Crystal & Space group & System & Functional & Remark & Result \\
\hline
Nd12In3BS24 & Pmm2 & - & ML-DFT-r2SCAN & 4f levels left out & estimated direct band gap 1.85 eV \\
VSi4Ge2Mo4 & P3m1, no. 156 & - & ML-DFT-r2SCAN & - & Fermi-level DOS including spin-orbit effects 0.373 per eV per atom \\
Y4CoGe8 & Pmm2, no. 25 & - & ML-DFT-r2SCAN & - & interband ε2 at 0.5 eV 64 \\
Ca2MgPAs & P21/c, no. 14 & - & ML-r2SCAN+rVV10 & - & c-axis electron effective mass 0.71 m0 \\
Rb2PbSnCa2 & P3m1, no. 156 & - & ML-r2SCAN+rVV10 & - & estimated direct band gap with SOC 0.47 eV \\
Mn2NiSi & F-43m, no. 216 & - & ML-DFT-r2SCAN & - & interband ε2 at 1 eV 23.7 \\
RbK2AlO3 & C2/m, no. 12 & - & ML-DFT-r2SCAN & - & atomization energy per atom 4.19 eV per atom \\
Tl4YI6 & Cccm, no. 66 & - & ML-r2SCAN+U+rVV10 & - & estimated volume deformation potential of the minimum direct band gap 1.93 eV \\
FeCu2Si3 & Cmmm & - & ML-DFT-r2SCAN & - & maximum sphere-projected spin moment 0.90 μ_B \\
amorphous Ti24.9Al4.8Te4.4O65.9 & - & - & ML-r2SCAN+rVV10 & a learned potential made the glass & mean coordination of the cations 5.27 \\
Ba2Sn3S8 & C2/m & - & ML-r2SCAN + SOC & - & valence-band linear Rashba/Dresselhaus spin-splitting coefficient 0.0000 eV Å \\
C12H11NO3 & Pc, no. 7 & - & ML-r2SCAN+rVV10 shifted to the HSE06 gap & - & ideal solar cell efficiency for a 0.5 μm thick absorber with direct absorption only 0.9 % \\
Co2Y4Ge3S2 & I4/mmm, no. 139 & - & ML-DFT-r2SCAN & - & longitudinal sound velocity 5.46 km s⁻¹ \\
Mg4Zn4In4Cu2Pt2Au & P21/m, no. 11 & - & ML-DFT-r2SCAN & - & interband ε2 at 3 eV 10.0 \\
La7In2Co6Ge2Pd2C2 & P21/m, no. 11 & - & ML-DFT-r2SCAN & - & elastic constant C12 52 GPa \\
Y3AsSe6 & Cmc21, no. 36 & - & ML-r2SCAN shifted to the HSE06 gap & - & index of refraction for c-polarized light (589 nm) 3.44 \\
TaIrS4 & I4/mcm, no. 140 & - & ML-r2SCAN+rVV10 shifted to the HSE06 gap & - & refractive index extrapolated to infinite wavelength 3.48 \\
LiCe3GeS7 & P63, no. 173 & T/K = 300 & ML-DFT-r2SCAN & - & percent of lattice heat conduction due to interband phonon tunneling 10.6 \\
Rb2Cu2TeS & Pmmn, no. 59 & - & ML-DFT-r2SCAN & - & density of states effective mass of holes 2.00 m0 \\
MgSc9Te2C2O8 & Pbam & - & ML-DFT-r2SCAN & - & reflectance at a wavelength of 450 nm 26.2 % \\
AuPt9Ga2 & P4/mmm, no. 123 & - & ML-DFT-r2SCAN & - & root mean square (RMS) electron velocity on the Fermi surface 3.50 ×10⁵ m/s \\
Al4Pd2Zn5 & P2/m, no. 10 & - & ML-DFT-r2SCAN & - & interband ε2 at 1 eV 59 \\
V4IrNi & Cmmm, no. 65 & - & ML-DFT-r2SCAN & - & visible transmittance T_vis at a film thickness of 10 nm 13.0 % \\
YZrAsS5 & P212121, no. 19 & T/K = 300 & ML-r2SCAN+rVV10 & - & frequency ω at which the normalized cumulative κL reaches 50% 39.7 1/cm \\